Q: What does ML-r2SCAN+rVV10 give for amorphous 59.1SiO₂·33.3BaO·7.5La₂O₃ (remark: a learned potential made the glass)?
A: The Young's modulus of elasticity is 59 GPa.

Q: What does ML-r2SCAN+rVV10 give for amorphous Zn57In28Sn15 oxide (remark: a learned potential made the glass)?
A: The Young's modulus of elasticity is 105 GPa.

Task: estimate the ML-r2SCAN+rVV10 result for a-Ga₆Te₇₃S₂₁ (remark: a learned potential made the glass).
Answer: Young's modulus of elasticity 19.8 GPa

Task: estimate the ML-r2SCAN+rVV10 result for amorphous Zn35In29N24Ni12 oxide (remark: a learned potential made the glass).
Answer: Young's modulus of elasticity 87 GPa

Q: What does ML-r2SCAN+rVV10 give for amorphous Sb32Ga68 (remark: a learned potential made the glass)?
A: The Young's modulus of elasticity is 56 GPa.

Q: What does ML-r2SCAN+rVV10 give for a-Ge₃₁Sb₃₈S₃₁ (remark: a learned potential made the glass)?
A: The Young's modulus of elasticity is 35.0 GPa.

Q: What does ML-r2SCAN+rVV10 give for amorphous 55Al₂O₃·23Y₂O₃·22Ta₂O₅ (remark: a learned potential made the glass)?
A: The Young's modulus of elasticity is 126 GPa.

Task: estimate the ML-DFT-r2SCAN result for Ni₄₄Fe₄₀Nb₁₆ metallic glass (remark: a learned potential made the glass; the modulus is about 15% above a fully relaxed glass's).
Answer: Young's modulus of elasticity 138 GPa

Q: What does ML-r2SCAN+rVV10 give for amorphous Si50B33Ga17 oxide (remark: a learned potential made the glass)?
A: The Young's modulus of elasticity is 49.1 GPa.

Q: What does ML-r2SCAN+rVV10 give for amorphous Ta33Se58As9 (remark: a learned potential made the glass)?
A: The Young's modulus of elasticity is 45.5 GPa.

Task: estimate the ML-r2SCAN+rVV10 result for amorphous Mg4B69Se27 (remark: a learned potential made the glass).
Answer: Young's modulus of elasticity 100 GPa

Q: What does ML-r2SCAN+rVV10 give for a-Ta₂₆Te₃₅Se₁₉S₂₀ (remark: a learned potential made the glass)?
A: The Young's modulus of elasticity is 31.2 GPa.

Q: What does ML-r2SCAN+rVV10 give for amorphous K62Ge23Si15 oxide (remark: a learned potential made the glass)?
A: The Young's modulus of elasticity is 33.0 GPa.

Q: What does ML-r2SCAN+rVV10 give for a-Ge₄₆Sb₁₆Se₃₈ (remark: a learned potential made the glass)?
A: The Young's modulus of elasticity is 35.8 GPa.

Q: What does ML-r2SCAN+rVV10 give for a-Na₃₈As₂₃Se₁₃S₂₆ (remark: a learned potential made the glass)?
A: The Young's modulus of elasticity is 23.5 GPa.

Task: estimate the ML-r2SCAN+rVV10 result for amorphous Ge45Sb32Se23 (remark: a learned potential made the glass).
Answer: Young's modulus of elasticity 41.0 GPa

Task: estimate the ML-r2SCAN+rVV10 result for amorphous 72MgO·16SnO₂·12GeO₂ (remark: a learned potential made the glass).
Answer: Young's modulus of elasticity 124 GPa

Task: estimate the ML-r2SCAN+rVV10 result for amorphous 85.1ZrO₂·14.9Y₂O₃ (remark: a learned potential made the glass).
Answer: Young's modulus of elasticity 134 GPa

Task: estimate the ML-r2SCAN+rVV10 result for amorphous B79Si11Al10 oxide (remark: a learned potential made the glass).
Answer: Young's modulus of elasticity 34.9 GPa

Q: What does ML-r2SCAN+rVV10 give for a-Zr₁₇Sb₄Te₇Se₇₂ (remark: a learned potential made the glass)?
A: The Young's modulus of elasticity is 22.5 GPa.

Q: What does ML-r2SCAN+rVV10 give for amorphous 97.4SiO₂·2.6Y₂O₃ (remark: a learned potential made the glass)?
A: The Young's modulus of elasticity is 68 GPa.

Q: What does ML-r2SCAN+rVV10 give for a-As₆P₄₈Se₄₆ (remark: a learned potential made the glass)?
A: The Young's modulus of elasticity is 16.5 GPa.

Task: estimate the ML-r2SCAN+rVV10 result for amorphous 58.8B₂O₃·16.7Y₂O₃·24.6SiO₂ (remark: a learned potential made the glass).
Answer: Young's modulus of elasticity 60 GPa

Task: estimate the ML-r2SCAN+rVV10 result for amorphous B74N26 at 2.725 g/cm³ (remark: a learned potential made the glass).
Answer: Young's modulus of elasticity 429 GPa

Task: estimate the ML-r2SCAN+rVV10 result for amorphous B51Bi49 at 2.350 g/cm³ (remark: a learned potential made the glass).
Answer: Young's modulus of elasticity 72 GPa

Q: What does ML-r2SCAN+rVV10 give for amorphous 49.1SiO₂·36.6ZrO₂·14.3Al₂O₃ (remark: a learned potential made the glass)?
A: The Young's modulus of elasticity is 94 GPa.

Task: estimate the ML-r2SCAN+rVV10 result for Ag₇₇As₂₃ metallic glass (remark: a learned potential made the glass).
Answer: Young's modulus of elasticity 50.7 GPa

Task: estimate the ML-r2SCAN+rVV10 result for amorphous 53Al₂O₃·20.9B₂O₃·26.1SiO₂ (remark: a learned potential made the glass).
Answer: Young's modulus of elasticity 106 GPa

Q: What does ML-r2SCAN+rVV10 give for amorphous Sn47Si32Zn21 oxide (remark: a learned potential made the glass)?
A: The Young's modulus of elasticity is 95 GPa.

Q: What does ML-DFT-r2SCAN give for Fe₆₇Ni₁₅P₁₈ metallic glass (remark: a learned potential made the glass; the modulus is about 15% above a fully relaxed glass's)?
A: The Young's modulus of elasticity is 142 GPa.

Q: What does ML-r2SCAN+rVV10 give for amorphous 60TeO₂·40ZrO₂ (remark: a learned potential made the glass)?
A: The Young's modulus of elasticity is 59 GPa.

Q: What does ML-r2SCAN+rVV10 give for amorphous 83GeO₂·6.4Al₂O₃·10.6MgO (remark: a learned potential made the glass)?
A: The Young's modulus of elasticity is 61 GPa.